| compound | symmetry | case | method | ionization energy [eV] |
|---|---|---|---|---|
| ordered GeTe0.75S0.25(1 -1 2) surface | P-1 | from the bulk band edges | ML-HSE06 | 4.84 |
| yavapaiite-type GeO8P2Sr(1 0 0) surface | C2/m | from the bulk band edges | ML-HSE06 | 10.44 |
| As3Ca4Cd3P7Sr2(1 0 0) surface | P4_32_12 | from the bulk band edges | ML-HSE06 | 4.09 |
| LiNiO8Rb5Si2(1 1 0) surface | C2/c | from the bulk band edges | ML-r2SCAN+U | 3.33 |
| Cl5K2Sb(1 0 -1) surface | P2_1/c | from the bulk band edges | ML-r2SCAN+rVV10 | 6.25 |
| Ga2MnO8W(0 4 1) surface | Cmmm | from the bulk band edges | ML-r2SCAN+U | 7.62 |
| Ca4MgO5(1 1 -1) surface | C2/m | from the bulk band edges | ML-r2SCAN+U | 4.41 |
| Ag2AsO2(PO4) | C2/m | (100) surface, from the bulk band edges | ML-r²SCAN | 6.55 |
| Y8HfAl10O29 | Fdd2 | (001) surface, from the bulk band edges | ML-r2SCAN+U | 6.38 |
| tristrontium aluminate(1 1 0) surface | I4/mmm | from the bulk band edges | ML-r²SCAN | 4.96 |
| C7H5Cl3O(0 1 0) surface | Pcca | from the bulk band edges | ML-HSE06 | 6.54 |
| N4SnSr2Zr(1 1 0) surface | Pmn2_1 | from the bulk band edges | ML-HSE06 | 3.19 |
| Ba2GaInS5(21-31) surface | R3 | from the bulk band edges | ML-r²SCAN | 5.64 |
| ZrO2 | Pbca | (310) surface, from the bulk band edges | ML-HSE06 | 7.99 |
| O3ScV(0001) surface | R-3 | from the bulk band edges | ML-r2SCAN+U | 4.01 |
| BaSrMoO5 | R-3m | (01-15) surface, from the bulk band edges | ML-r²SCAN | 5.99 |
| Ca3O20Se5Te2(0 0 1) surface | C2/m | from the bulk band edges | ML-HSE06 | 7.80 |
| AgGaO6Te2(1 0 0) surface | Pna2_1 | from the bulk band edges | ML-r2SCAN+U | 6.56 |
| O9ScTa3(0 1 0) surface | P2_1/m | from the bulk band edges | ML-HSE06 | 8.48 |
| CsVO3 | Pbcm | (120) surface, from the bulk band edges | ML-r²SCAN | 7.27 |
| InMnO5Sc(1 3 -1) surface | C2/c | from the bulk band edges | ML-r²SCAN | 6.87 |
| GeLi4Mg2Se2(10-11) surface | P-3m1 | from the bulk band edges | ML-r2SCAN+rVV10 | 3.08 |
| nickel difluoride(1 1 0) surface | Pbcn | from the bulk band edges | ML-r²SCAN | 8.20 |
| AgBaSe3Y(0 1 1) surface | Cmcm | from the bulk band edges | ML-r2SCAN+rVV10 | 5.41 |
| Zn3SrO4 | P21/m | (101) surface, from the bulk band edges | ML-HSE06 | 5.92 |
| Ba2ScF7 | P21/c | (102) surface, from the bulk band edges | ML-HSE06 | 9.62 |
| Ba2Cu2ThTe5 | C2/m | (100) surface, from the bulk band edges | ML-HSE06 | 4.89 |
| Ba2CdMnO4(10-12) surface | P3_121 | from the bulk band edges | ML-r²SCAN | 3.33 |
| Cr2S6SnTl2(0001) surface | P-31m | from the bulk band edges | ML-HSE06 | 4.40 |
| lithium lanthanum orthosilicate(1 0 0) surface | P4/nmm | from the bulk band edges | ML-HSE06 | 6.53 |
| yttrium monosilicate(2 0 -1) surface | C2/c | from the bulk band edges | ML-HSE06 | 7.52 |
| AcKSeTe(01-12) surface | R3m | from the bulk band edges | ML-r2SCAN+rVV10 | 4.84 |